At the ML-DFT (r2SCAN) level, amorphous Si0.74Zn0.26O1.74 (remark: a learned potential made the glass) shows a static k value of 5.26.
At the ML-DFT (r2SCAN) level, amorphous Si63Al25Ge12 oxide (remark: a learned potential made the glass) shows a static k value of 4.70.
According to ML-DFT (r2SCAN), amorphous Sn0.49Al0.46Zn0.05O1.72 (remark: a learned potential made the glass) has a static k value of 12.2.
According to ML-DFT (r2SCAN), amorphous TiZrOxNy (Ti:Zr = 90:10, O:N = 38:62) (remark: a learned potential made the glass) has a static k value of 36.1.
At the ML-DFT (r2SCAN) level, amorphous H-B-Si (48 at.% B and 3 at.% Si, balance H, 1.976 g/cm3) (remark: a learned potential made the glass) shows a static k value of 8.3.
According to ML-DFT (r2SCAN), amorphous Hf63Te19Zr14Ga4 oxide (remark: a learned potential made the glass) has a static k value of 18.6.
At the ML-DFT (r2SCAN) level, amorphous Ge37Ga17P35Te11 (remark: a learned potential made the glass) shows a static k value of 19.8.
At the ML-DFT (r2SCAN) level, amorphous Si0.16Sb0.11Se0.73 (remark: a learned potential made the glass) shows a static k value of 9.9.
According to ML-DFT (r2SCAN), amorphous Ta0.43Zr0.42Si0.15O2.215 (remark: a learned potential made the glass) has a static k value of 16.9.
At the ML-DFT (r2SCAN) level, amorphous La69Ta15W9Al7 oxide (remark: a learned potential made the glass) shows a static k value of 22.6.
According to ML-DFT (r2SCAN), amorphous W0.49Zr0.38Ti0.13O2.49 (remark: a learned potential made the glass) has a static k value of 14.6.
According to ML-DFT (r2SCAN), amorphous Si41H38N21 at 2.001 g/cm³ (remark: a learned potential made the glass) has a static k value of 7.37.
At the ML-DFT (r2SCAN) level, amorphous Zn0.41In0.38Si0.21O1.4 (remark: a learned potential made the glass) shows a static k value of 12.1.
According to ML-DFT (r2SCAN), amorphous Zn0.84Al0.16O1.08 (remark: a learned potential made the glass) has a static k value of 11.3.
At the ML-DFT (r2SCAN) level, amorphous Ge0.22As0.24Te0.22Se0.32 (remark: a learned potential made the glass) shows a static k value of 13.9.
At the ML-DFT (r2SCAN) level, amorphous Si67Fe21Ba12 oxynitride with 19% N (remark: a learned potential made the glass) shows a static k value of 7.7.
At the ML-DFT (r2SCAN) level, amorphous Pb0.63Zr0.37O1.37 (remark: a learned potential made the glass) shows a static k value of 21.7.
At the ML-DFT (r2SCAN) level, amorphous Ta0.56Ge0.21Ti0.12Nb0.11O2.335 (remark: a learned potential made the glass) shows a static k value of 16.3.
At the ML-DFT (r2SCAN) level, amorphous SiBOxNy (Si:B = 87:13, O:N = 25:75) (remark: a learned potential made the glass) shows a static k value of 7.16.
At the ML-DFT (r2SCAN) level, amorphous Ge0.12Se0.22S0.66 (remark: a learned potential made the glass) shows a static k value of 5.63.
According to ML-DFT (r2SCAN), amorphous Ge0.05Te0.36Se0.59 (remark: a learned potential made the glass) has a static k value of 18.8.
At the ML-DFT (r2SCAN) level, amorphous Sn0.49Al0.3Zn0.21O1.64 (remark: a learned potential made the glass) shows a static k value of 12.9.
At the ML-DFT (r2SCAN) level, amorphous Si0.61P0.24Li0.15O1.895 (remark: a learned potential made the glass) shows a static k value of 4.47.
At the ML-DFT (r2SCAN) level, amorphous Zn70W23Si7 oxide (remark: a learned potential made the glass) shows a static k value of 12.2.